Estimates for ideal, clean interfaces

estimated r2SCAN+rVV10 predicts that carbon (0001) (P6_3/mmc)/copper gallium oxide (01-12) (R-3m) (remark: this method failed a lab check: work of separation) has a work of separation W_sep of 0.38 J m⁻².
estimated r2SCAN+rVV10 gives thorium mononitride (100) (Fm-3m)/pentatitanium trisilicide (10-10) (P6_3/mcm) a work of separation W_sep of 2.97 J m⁻².
estimated r2SCAN+rVV10 gives CoSn (10-10) (P6/mmm)/VIr3 (100) (Pm-3m) a work of separation W_sep of 4.86 J m⁻².
estimated r2SCAN+rVV10 gives silicon (111) (Fd-3m)/rubidium bromide (100) (Fm-3m) a work of separation W_sep of 0.38 J m⁻².
estimated r2SCAN+rVV10 gives P63/mcm Y5Si3(0001) on P63/mmc Mg(0001) a work of separation W_sep of 1.54 J m⁻².
estimated r2SCAN+rVV10 predicts that P-43m Cu3NbSe4(110) on F-43m ZnSe(110) has a work of separation W_sep of 0.69 J m⁻².
estimated r2SCAN+rVV10 gives nickel monoaluminide (110)/titanium dioxide (101) (rutile structure) (remark: this method failed a lab check: a work of adhesion's change between two substrates) a work of separation W_sep of 1.23 J m⁻².
estimated r2SCAN+rVV10 gives ZrNi3 (0001) (P6_3/mmc)/copper gallium sulfide (103) (I-42d) (remark: this method failed a lab check: work of separation) a work of separation W_sep of 2.57 J m⁻².
estimated r2SCAN+rVV10 predicts that LaCuO3 (11-20) (R-3c)/Ba4Sb2O (001) (I4/mmm) (remark: this method failed a lab check: work of separation) has a work of separation W_sep of 1.63 J m⁻².
estimated r2SCAN+rVV10 gives platinum (001)/Si-terminated titanium silicon carbide (0001) (312 MAX type) (remark: this method has passed no lab check, and failed one on pairs that react) a work of separation W_sep of 5.61 J m⁻².
estimated r2SCAN+rVV10 gives SrNb4O6 (001) (P4/mmm)/Cu2CdSiTe4 (001) (I-42m) (remark: this method failed a lab check: work of separation) a work of separation W_sep of 1.06 J m⁻².
estimated r2SCAN+rVV10 predicts that P4/mmm MnIr(101) on C2/c CaAl4O7(100) (remark: this method failed a lab check: work of separation) has a work of separation W_sep of 1.25 J m⁻².
estimated r2SCAN+rVV10 gives Fm-3m InTe(100) on Pnnm PtGe2(101) a work of separation W_sep of 1.43 J m⁻².
estimated r2SCAN+rVV10 predicts that LaRh (010) (Cmcm)/magnesium antimonate (001) (P4_2/mnm) (remark: this method failed a lab check: work of separation) has a work of separation W_sep of 3.76 J m⁻².
estimated r2SCAN+rVV10 predicts that P63/mmc Tc(10-11) on I4/m Zr5Te4(110) has a work of separation W_sep of 2.28 J m⁻².
estimated r2SCAN+rVV10 gives molybdenum (110) (Im-3m)/hafnium monosilicide (210) (Pnma) a work of separation W_sep of 3.99 J m⁻².
estimated r2SCAN+rVV10 gives trivanadium silicide (110) (Pm-3n)/Mo3B2 (100) (P4/mbm) a work of separation W_sep of 5.8 J m⁻².
estimated r2SCAN+rVV10 predicts that CsAuCl3 (112) (I4/mmm)/BaAgSb (10-10) (P6_3/mmc) has a work of separation W_sep of 1.08 J m⁻².
estimated r2SCAN+rVV10 predicts that copper (100) (Fm-3m)/MgAg (111) (Pm-3m) has a work of separation W_sep of 2.45 J m⁻².
estimated r2SCAN+rVV10 gives silica (10-11) (P3_221)/strontium zirconate (110) (Pm-3m) a work of separation W_sep of 2.37 J m⁻².
estimated r2SCAN+rVV10 predicts that I4/mmm Ba2ZrO4(001) on Cmc21 BaMgF4(010) has a work of separation W_sep of 0.73 J m⁻².
estimated r2SCAN+rVV10 gives Sb2Te (0001) (P-3m1)/pentatitanium trisilicide (10-11) (P6_3/mcm) a work of separation W_sep of 2.28 J m⁻².
estimated r2SCAN+rVV10 predicts that platinum silicide (101) (Pnma)/barium orthoplumbate (110) (I4/mmm) (remark: this method failed a lab check: work of separation) has a work of separation W_sep of 1.81 J m⁻².
estimated r2SCAN+rVV10 predicts that Ir3Ge7 (110) (Im-3m)/HfMo2 (110) (Fd-3m) has a work of separation W_sep of 3.98 J m⁻².
estimated r2SCAN+rVV10 predicts that R-3 Mo3Te4(10-11) on Fm-3m CaTe(100) (remark: this method failed a lab check: work of separation) has a work of separation W_sep of 0.4 J m⁻².
estimated r2SCAN+rVV10 predicts that Pt3Ge (101) (I4/mcm)/ZrMo2 (111) (Fd-3m) has a work of separation W_sep of 5.4 J m⁻².
estimated r2SCAN+rVV10 gives terbium arsenide (100) (Fm-3m)/lanthanum oxybromide (001) (P4/nmm) (remark: this method failed a lab check: work of separation) a work of separation W_sep of 0.6 J m⁻².
estimated r2SCAN+rVV10 predicts that SrMg (100) (Pm-3m)/magnesium scandium sulfide (110) (Fd-3m) (remark: this method failed a lab check: work of separation) has a work of separation W_sep of 1.35 J m⁻².
estimated r2SCAN+rVV10 predicts that barium hexafluorotitanate (10-10) (R-3m)/carbon (100) (Fd-3m) has a work of separation W_sep of 0.38 J m⁻².
estimated r2SCAN+rVV10 gives Ti9Se2 (010) (Pbam)/barium trisulfide (001) (P-42_1m) (remark: this method failed a lab check: work of separation) a work of separation W_sep of 2.49 J m⁻².
estimated r2SCAN+rVV10 predicts that cadmium (10-10) (P6_3/mmc)/cadmium telluride (110) (F-43m) (remark: this method failed a lab check: work of separation) has a work of separation W_sep of 0.52 J m⁻².
estimated r2SCAN+rVV10 gives Al(111) on VSi-ended V3Si(001) (A15 structure) (remark: this method has passed no lab check, and failed one on pairs that react) a work of separation W_sep of 3.25 J m⁻².